Neural-network predictions for known or invented materials (not simulated directly)

| Compound | Symmetry | System | Method | Change in total cell magnetization due to one vacancy [μ_B] |
|---|---|---|---|---|
| Mg2RuTaO6 (magnesium ruthenium tantalum oxide) | #14 | neutral missing oxygen atom | ML-r²SCAN | 0.00 |
| GaSi3N5 | Pna21 | neutral N vacancy | ML-r²SCAN | 1.03 |
| NiW2O7 (nickel tungsten oxide) | #71 | neutral missing tungsten atom | ML-r²SCAN+U | 0.28 |
| ScCrWO6 (scandium chromium tungsten oxide) | #163 | neutral missing oxygen atom | ML-HSE | 0.06 |